Estimated by a model fitted to DFT

ML-predicted r2SCAN+rVV10 run on TaB2(0001) on a Ca3WO6(010) substrate (remark: this method failed a lab check: work of separation) finished: work of separation (WoS) = 2.41 J m⁻²
ML-predicted r2SCAN+rVV10 run on ZrB12(100) on a Cu2ZnGeS4(001) substrate (remark: this method failed a lab check: work of separation) finished: work of separation (WoS) = 1.58 J m⁻²
ML-predicted r2SCAN+rVV10 run on I4/m Nb4N5(100) on Fm-3m YSb(100) finished: work of separation (WoS) = 1.41 J m⁻²
ML-predicted r2SCAN+rVV10 run on W(110)/Li-terminated γ-LiAlO2-type LiAlO2(101) interface (remark: this method failed a lab check: a work of adhesion's change between two substrates) finished: interfacial cleavage energy = 0.92 J m⁻²
ML-predicted r2SCAN+rVV10 run on P4/mmm MnPt(001) on P63/mmc PtSn(10-10) finished: work of separation (WoS) = 2.63 J m⁻²
ML-predicted r2SCAN+rVV10 run on AlTi4N3(0001) on an YGe(001) substrate finished: work of separation (WoS) = 2.76 J m⁻²
ML-predicted r2SCAN+rVV10 run on Ga(100) on a Sr3As4(010) substrate (remark: this method failed a lab check: work of separation) finished: work of separation (WoS) = 0.94 J m⁻²
ML-predicted r2SCAN+rVV10 run on KLaO2(0001) on a hexagonal MoS2(0001) substrate finished: work of separation (WoS) = 0.29 J m⁻²
ML-predicted r2SCAN+rVV10 run on δ-NbN(100) on an AcOCl(001) substrate (remark: this method failed a lab check: work of separation) finished: work of separation (WoS) = 0.64 J m⁻²
ML-predicted r2SCAN+rVV10 run on Ru7B3(11-20) on a LaSn3(110) substrate finished: work of separation (WoS) = 3.17 J m⁻²
ML-predicted r2SCAN+rVV10 run on PbS(111) on a HfO2(001) (Pbca) substrate finished: work of separation (WoS) = 0.51 J m⁻²
ML-predicted r2SCAN+rVV10 run on C2/m Pt3Si(10-1) on P213 ZrOS(110) (remark: this method failed a lab check: work of separation) finished: work of separation (WoS) = 1.63 J m⁻²
ML-predicted r2SCAN+rVV10 run on Li(100) on a Mo3Te4(10-11) substrate finished: work of separation (WoS) = 2.02 J m⁻²
ML-predicted r2SCAN+rVV10 run on TiTe2(0001) on a BP(110) substrate (remark: this method failed a lab check: work of separation) finished: work of separation (WoS) = 0.32 J m⁻²
ML-predicted r2SCAN+rVV10 run on Imma BaAg2(121) on P42/mnm IrO2(100) finished: work of separation (WoS) = 2.37 J m⁻²
ML-predicted r2SCAN+rVV10 run on CoAl(110)/FeSi-type CoSi(001) interface (remark: this method has passed no lab check, and failed one on pairs that react) finished: interfacial cleavage energy = 3.6 J m⁻²
ML-predicted r2SCAN+rVV10 run on Cu3Ge(100) on a Pd3Te2(010) substrate finished: work of separation (WoS) = 1.92 J m⁻²
ML-predicted r2SCAN+rVV10 run on SrNbO3(100) on a TiSi2(111) (Fddd) substrate finished: work of separation (WoS) = 2.02 J m⁻²
ML-predicted r2SCAN+rVV10 run on Im-3m V(110) on P42/mmc PtS(101) (remark: this method failed a lab check: work of separation) finished: work of separation (WoS) = 4.02 J m⁻²
ML-predicted r2SCAN+rVV10 run on Hf2Si(211) on a MgBe2N2(0001) substrate (remark: this method failed a lab check: work of separation) finished: work of separation (WoS) = 1.45 J m⁻²
ML-predicted r2SCAN+rVV10 run on Pnnm InS(010) on P21/c ZnAs2(010) finished: work of separation (WoS) = 0.69 J m⁻²
ML-predicted r2SCAN+rVV10 run on Pt(111)/tugarinovite-type MoO2(010) interface (remark: this method has passed no lab check, and failed one on pairs that react) finished: interfacial cleavage energy = 0.91 J m⁻²
ML-predicted r2SCAN+rVV10 run on Pnma Fe3C(010) on Pnma NiGe(001) finished: work of separation (WoS) = 3.34 J m⁻²
ML-predicted r2SCAN+rVV10 run on ThTe(111) on a ZrRu(111) substrate finished: work of separation (WoS) = 3.82 J m⁻²